Learned estimates of DFT results for possibly hypothetical materials (not calculations)

1. Co2Mn13 (Pmma, No. 51): ML-r2SCAN crystal binding energy relative to isolated atoms 3.43 eV per atom
2. Hg2Tl7 (P-3m1): ML-r2SCAN+rVV10 crystal binding energy relative to isolated atoms 2.08 eV per atom
3. GeIrPt (P2_1/m, No. 11): ML-r2SCAN crystal binding energy relative to isolated atoms 5.90 eV per atom
4. Au4FLi5 (P6_3/mmc, No. 194): ML-r2SCAN+rVV10 crystal binding energy relative to isolated atoms 3.40 eV per atom
5. N4Nb3Tc (R-3m, No. 166): ML-r2SCAN+rVV10 crystal binding energy relative to isolated atoms 6.82 eV per atom
6. Cs4NaS4SeSn (P-3m1, No. 164): ML-r2SCAN+rVV10 crystal binding energy relative to isolated atoms 3.21 eV per atom
7. Ag2Au18Ba10Mg3 (P321, No. 150): ML-r2SCAN+rVV10 crystal binding energy relative to isolated atoms 3.72 eV per atom
8. MgW3 (Fm-3m, No. 225): ML-r2SCAN crystal binding energy relative to isolated atoms 6.08 eV per atom
9. Sb14H10N2O4S (P-1): ML-r2SCAN+rVV10 crystal binding energy relative to isolated atoms 3.16 eV per atom
10. K3NS2O6·H2O (P-1, No. 2): ML-r2SCAN crystal binding energy relative to isolated atoms 4.09 eV per atom
11. Cr3Nb2Si (P6_3/mmc, No. 194): ML-r2SCAN crystal binding energy relative to isolated atoms 4.92 eV per atom
12. BiIn5Se (P3, No. 143): ML-r2SCAN+rVV10 crystal binding energy relative to isolated atoms 2.79 eV per atom
13. C3In3Sc2Ti4 (C2/c, No. 15): ML-r2SCAN crystal binding energy relative to isolated atoms 5.55 eV per atom
14. Ba2Pd6SnGa (R-3m): ML-r2SCAN crystal binding energy relative to isolated atoms 4.14 eV per atom
15. AlGa4Pd3Sr2 (P-4m2, No. 115): ML-r2SCAN crystal binding energy relative to isolated atoms 3.75 eV per atom
16. Ge2SiZr6 (P-6, No. 174): ML-r2SCAN crystal binding energy relative to isolated atoms 5.98 eV per atom
17. LaN2Ta (Pnma, No. 62): ML-r2SCAN crystal binding energy relative to isolated atoms 6.85 eV per atom
18. MgO6PoRa2 (Fm-3m, No. 225): ML-r2SCAN crystal binding energy relative to isolated atoms 4.55 eV per atom
19. Cl4F4MgRb6 (Pbcm, No. 57): ML-r2SCAN+rVV10 crystal binding energy relative to isolated atoms 3.75 eV per atom
20. Hg2SSe (I-42d, No. 122): ML-r2SCAN+rVV10 crystal binding energy relative to isolated atoms 2.00 eV per atom
21. AsBi2PV4 (P-3m1, No. 164): ML-r2SCAN crystal binding energy relative to isolated atoms 4.04 eV per atom
22. B13H16N4O2 (P-1): ML-r2SCAN+rVV10 crystal binding energy relative to isolated atoms 4.71 eV per atom
23. BaBi8Se (Imm2, No. 44): ML-r2SCAN+rVV10 crystal binding energy relative to isolated atoms 2.80 eV per atom
24. O6PdSnTi (R-3m, No. 166): ML-r2SCAN+rVV10 crystal binding energy relative to isolated atoms 5.17 eV per atom
25. BaGa2N4Zr (I-42m, No. 121): ML-r2SCAN crystal binding energy relative to isolated atoms 4.96 eV per atom
26. BaIn2SbZn (Imm2, No. 44): ML-r2SCAN crystal binding energy relative to isolated atoms 2.72 eV per atom
27. Cs4Ba6Mg2NF17 (P4/mmm): ML-r2SCAN crystal binding energy relative to isolated atoms 4.76 eV per atom
28. RuTa8 (I4/mmm, No. 139): ML-r2SCAN+rVV10 crystal binding energy relative to isolated atoms 7.95 eV per atom
29. Bi2NiPtZr2 (P-1, No. 2): ML-r2SCAN crystal binding energy relative to isolated atoms 5.00 eV per atom
30. Na4Np3S8U (R-3m, No. 166): ML-r2SCAN+rVV10 crystal binding energy relative to isolated atoms 4.93 eV per atom
31. Cu3FeNb12 (Pmmm, No. 47): ML-r2SCAN crystal binding energy relative to isolated atoms 5.81 eV per atom
32. O16Pb3Ru8 (P-4, No. 81): ML-r2SCAN crystal binding energy relative to isolated atoms 4.97 eV per atom